ML estimates (not first-principles results)

ML-r2SCAN+rVV10 run on Na2BeSe2 in #115, (1 1 2) facet finished: surface energy per unit area = 0.42 J m-2
ML-r2SCAN+rVV10 run on Cs3LaY2Se6 in #12, (0 0 1) facet finished: surface energy per unit area = 0.46 J m-2
ML-r2SCAN run on Co2N (dicobalt nitride) in #162, (0001) facet finished: surface energy per unit area = 1.50 J m-2
ML-r2SCAN+rVV10 run on LiUTlGaCl10 in #14, (1 1 -1) facet finished: surface energy per unit area = 0.17 J m-2
ML-r2SCAN run on CoNiB2 in P21/m, (010) surface finished: surface energy per unit area = 2.25 J m-2
ML-r2SCAN+rVV10 run on LuSeCl in #59, (0 0 1) facet finished: surface energy per unit area = 0.14 J m-2
ML-r2SCAN run on BaRhHfO6 in #149, (0001) facet finished: surface energy per unit area = 0.69 J m-2
ML-r2SCAN+rVV10 run on Ge14H20CoRhN4O12 in P-1, (-111) surface finished: surface energy per unit area = 0.31 J m-2
ML-r2SCAN+rVV10 run on Ba7Sb3O2 in #6, (1 0 1) facet finished: surface energy per unit area = 0.48 J m-2
ML-r2SCAN run on Nd2MgNiO6 in #14, (0 1 0) facet finished: surface energy per unit area = 1.60 J m-2
ML-r2SCAN+D4 run on PtC8S4F12 in P21/c, (101) surface finished: surface energy per unit area = 0.10 J m-2
ML-r2SCAN+rVV10 run on Sr2Sb2Te7 in #74, (1 1 0) facet finished: surface energy per unit area = 0.32 J m-2